README: all listed values are machine-learned estimates of what the stated method would give and should not be cited as calculations or measurements. Some random noise has been added.

Question: For interstitial H next to interstitial Pd in diamond-cubic Ge (Fd-3m), what is the binding energy (positive if they attract) (between neutral defects) in estimated hybrid DFT (HSE06)? Answer: 1.42 eV.
In estimated hybrid DFT (HSE06), the binding energy (positive if they attract) (between neutral defects) associated with the Nb_Si–Zr_Si pair in zinc-blende SiGe (ordered mixed crystal) is about 0.2 eV.
Density functional theory with estimated hybrid DFT (HSE06) puts the neutral-interstitial binding energy for the dopant-decorated vacancy Bi2V in diamond-cubic Ge with an interstitial oxygen atom attached at 1.8 eV.
In the estimated hybrid DFT (HSE06) description of interstitial manganese trapped by the vacancy-dopant cluster Sn4V in Ge (germanium), the sequential binding energy (energy with which the preformed neutral cluster holds one further neutral interstitial) is 2.2 eV.
The E_bind for neutral pair from neutral constituents (isolated defects minus complex) for Al on Ge's site next to interstitial Ti in diamond-cubic Ge (Fd-3m), according to estimated hybrid DFT (HSE06), is 1.25 eV.
Our estimated hybrid DFT (HSE06) estimate of the total binding energy (energy released on assembling the neutral cluster from isolated neutral defects) for a vacancy with two S and two Al on neighbouring lattice sites in diamond cubic Si is 7.4 eV.
We consider a defect pair of a cobalt interstitial defect and a titanium interstitial defect in Ge, for which the estimated hybrid DFT (HSE06) pairing energy (neutral defects, isolated defects minus complex) is about 1.11 eV.
For the binding energy Eb (energy released on pairing) for neutral pair from neutral constituents for a defect pair of a substitutional Ni impurity and a substitutional P impurity in silicon-I, the estimated hybrid DFT (HSE06) value is about 2.14 eV.
The estimated hybrid DFT (HSE06) prediction for the pairing energy (neutral pair from neutral constituents, positive if bound) of a niobium–indium defect pair (Nb_Si–In_Si) in zinc-blende Si0.5Ge0.5 (No. 216, ordered arrangement of the alloy atoms) is 0.9 eV.
We report the estimated hybrid DFT (HSE06) pair binding energy (energy released on pairing) for neutral pair from neutral constituents for the Al–F complex (Al<sub>Si</sub>–F<sub>i</sub>) in Si-I as 1.7 eV.
Question: For the Ti-P pair (Ti_Si–P_Si) in Si-I, what is the binding energy (positive if they attract) (between neutral defects) in estimated hybrid DFT (HSE06)? Answer: 1.1 eV.
[estimated hybrid DFT (HSE06)] The trap binding energy (last interstitial only, all species neutral, positive if trapped) for one molybdenum atom in an interstitial position bound to the N3V cluster in Si-I is about 1.3 eV.
For an O_{i}-Ni_{i} pair in diamond-cubic germanium, estimated hybrid DFT (HSE06) gives the binding energy Eb (neutral defects, positive means attraction) as 0.5 eV.
In the case of the beryllium-tungsten pair (Be_Ge–Wᵢ) in zinc-blende GeSi (F4̄3m, atomically ordered alloy), the binding energy of the complex (energy released on pairing) for neutral defects from estimated hybrid DFT (HSE06) is 2.1 eV.
In this work, the binding energy (positive if they attract) (between neutral defects) for a Fe–F defect pair (Fe(Si)–F(i)) in diamond cubic elemental silicon (Fd-3m) at the estimated hybrid DFT (HSE06) level is 1.03 eV.
For a N_Ge-S_i pair in α-Ge, we find the estimated hybrid DFT (HSE06) binding energy of the complex (neutral pair from neutral constituents, energy released on pairing) to be about 2.5 eV.
The incremental binding energy (separate cluster and interstitial minus the combined complex, all neutral) obtained with estimated hybrid DFT (HSE06) for the defect in diamond cubic silicon made by adding interstitial oxygen to a cluster of one Te substituted next to a vacancy is 2.6 eV.
Estimated Eb for neutral defects (positive if bound) for a Ge monovacancy paired with a Hf-on-Si substitution in zinc-blende Si0.5Ge0.5 (an ordered alloy) (estimated hybrid DFT (HSE06)): about 2.7 eV.
